# Output of a DFT surrogate for real and hypothetical materials (not simulated directly)

With an ML model of a learned potential, we obtain for Si₀.₈₈Ta₀.₁₂O₁.₆₅₆N₀.₂₇ glass a density of 2.99 g/cm³. Calculations on amorphous Ge22Sb10Te68 with an ML model of a learned potential yield a density of 5.56 g/cm³. With an ML model of a learned potential, we obtain for Al₁₀Sb₂₆Te₃₇Se₂₇ glass a density of 5.33 g/cm³. With an ML model of a learned potential, we obtain for 60.1SiO₂·22.7Y₂O₃·17.2SrO glass a density of 3.78 g/cm³. Calculations on Ge₁₆As₁₇Te₂₄Se₄₃ glass with an ML model of a learned potential yield a density of 4.51 g/cm³. With an ML model of a learned potential, we obtain for 68.4GeO₂·31.6Y₂O₃ glass a density of 4.46 g/cm³. Calculations on Ge₁₁Si₄₁Te₆Se₄₂ glass with an ML model of a learned potential yield a density of 3.58 g/cm³. With an ML model of a learned potential, we obtain for Ta₀.₅₁Si₀.₄₉O₂.₀₂₆N₀.₁₅₃ glass a density of 4.71 g/cm³.